formula  theory  remark  work of separation [J/m²]
film of Fe3Si (111) (Fm-3m) on HfTe3 (001) (P21/m)  ML-r²SCAN+rVV10  this method failed a lab check  2.04
film of SrF2 (110) (Fm-3m) on Gd2O3 (110) (Ia-3)  ML-r²SCAN+rVV10  this method failed a lab check  1.64
Fd-3m ZnFe2O4(100) on Fm-3m CeO2(111)  ML-r²SCAN+rVV10  this method failed a lab check  1.75
film of BaO2 (001) (I4/mmm) on Al (111) (Fm-3m)  ML-r²SCAN+rVV10  this method failed a lab check  4.93
P63/mmc MnBi(10-10) on I41md NbAs(103)  ML-r²SCAN+rVV10  this method failed a lab check  1.24
film of CsBr (110) (Pm-3m) on KZnF3 (110) (Pm-3m)  ML-r²SCAN+rVV10  this method failed a lab check  0.43
film of MgO (100) (Fm-3m) on CoAl2O4 (100) (Fd-3m)  ML-r²SCAN+rVV10  this method failed a lab check  1.29
P42/mnm RuO2(101) on P-3m1 Sc2C(0001)  ML-r²SCAN+rVV10  this method failed a lab check  5.32
film of K3As (0001) (P63/mmc) on CuInS2 (101) (I-42d)  ML-r²SCAN+rVV10  this method failed a lab check  0.93
Cmcm NiB(010) on Fm-3m HfN(100)  ML-r²SCAN+rVV10  this method failed a lab check  2.76
Immm RbO(001) on P63/mmc MoTe2(0001)  ML-r²SCAN+rVV10  this method failed a lab check  0.33
film of Ba2Nb5O9 (001) (P4/mmm) on SiGe (110) (F-43m)  ML-r²SCAN+rVV10  this method failed a lab check  1.14
film of YB12 (110) (Fm-3m) on Mg3NF3 (100) (Pm-3m)  ML-r²SCAN+rVV10  this method failed a lab check  1.54
film of Pd2Si (0001) (P-62m) on Ga2O3 (01-12) (R-3c)  ML-r²SCAN+rVV10  this method failed a lab check  1.66
film of PbI2 (0001) (P63mc) [4H polytype] on LaVO4 (001) (P21/c)  ML-r²SCAN+rVV10  this method failed a lab check  0.24
film of HfRu (100) (Pm-3m) on SrBi2Ta2O9 (100) (Cmc21)  ML-r²SCAN+rVV10  this method failed a lab check  3.78